Estimates for ideal, clean interfaces

RbLuS2(0001) (R-3m) deposited on Cs2P3(111) (Fmmm) was studied in surrogate r²SCAN+rVV10, where its separation work equals 0.32 J/m^2.